Estimates for ideal, clean interfaces

Crystal	Method	Work of separation [J/m²]
CuAl (001)/CoGe (100) junction	ML-estimated r2SCAN+rVV10	2.64
Ag$_{3}$Sn (001)/Ta$_{3}$B$_{2}$ (110) junction	ML-estimated r2SCAN+rVV10	3